Estimates for ideal, clean interfaces

orthorhombic NbB(111) grown on TiSi2(010) [Cmcm] by surrogate r²SCAN+rVV10 → ideal work of separation 4.45 J/m2
orthorhombic ZrPtGe(100) grown on cubic HfW2(100) by surrogate r²SCAN+rVV10 → ideal work of separation 4.09 J/m2
cubic NdSe(100) grown on orthorhombic TiB(101) by surrogate r²SCAN+rVV10 → ideal work of separation 2.2 J/m2
cubic Mo3Ga(110) grown on monoclinic Pd5B2(100) by surrogate r²SCAN+rVV10 → ideal work of separation 4.19 J/m2
tetragonal ZnSnSb2(101) grown on cubic InSb(110) by surrogate r²SCAN+rVV10 → ideal work of separation 0.84 J/m2
orthorhombic ZrGe2(001) grown on tetragonal Sr2ZnN2(001) by surrogate r²SCAN+rVV10 (remark: this method failed a lab check: work of separation) → ideal work of separation 1.5 J/m2
P4/mmm CoPt(001) on Pm-3m TmMg(110) by surrogate r²SCAN+rVV10 → ideal work of separation 4.32 J/m2
orthorhombic CaZrO3(100) grown on cubic MgAl2O4(110) by surrogate r²SCAN+rVV10 → ideal work of separation 2.77 J/m2